One useful number: O1 Sb1 Si1 has an ML-estimated heat conductivity of 3.03 W/(m K).
Ce1 P1 Si1 Te2 (P4/nmm, No. 129) (room temperature) — ML-estimated coefficient of thermal conductivity: 2.0 W/(m K)
// Bi2 Cl3 F9 Lu1 Rb3: ML-estimated thermal conductivity is 0.57 W/(m K)
Right, the ML-estimated thermal conductivity of Cl4 Eu3 I3 is 0.56 W/m·K.